Estimates for ideal, clean interfaces

Formula  Functional  Remark  Ideal work of separation (W_sep) [J/m^2]
TiRu (100) (Pm-3m)/germanium (100) (Fd-3m)  ML-predicted r2SCAN+rVV10  this method failed a lab check: work of separation  3.48
Pm-3m Cu3Au(110) on 6H SiC(10-10)  ML-predicted r2SCAN+rVV10  this method failed a lab check: work of separation  3.04
nickel arsenide (10-11) (P63/mmc)/tungsten carbide (10-11) (P-6m2)  ML-predicted r2SCAN+rVV10  -  3.49
bismuth (01-12) (R-3m)/ScPtSb (110) (F-43m)  ML-predicted r2SCAN+rVV10  this method failed a lab check: work of separation  1.2